Estimates, from a fitted model

Here, Ca3B7ClO13 has an ML-estimated volume per atom of 10.9 Å³ per atom. Here, DyTl9Te6 has an ML-estimated hardness of 0.83 GPa. Here, Rb2LiHoTe2Cl14 has an ML-estimated heat of formation of -1.5 eV/atom. Here, Mn2P6 (P2_1/c, #14) has an ML-estimated heat of formation of -0.36 eV/atom. Here, Ni3N2 has an ML-estimated heat of formation of -0.02 eV/atom. Here, Ge0.08Se0.9Pb0.92O0.1 has an ML-estimated band gap E_g of 0.59 eV. Here, NaTi2Cu4As3O15 has an ML-estimated band gap E_g of 2.26 eV. Here, La4Lu2O9 has an ML-estimated fusion temperature of 2300 K.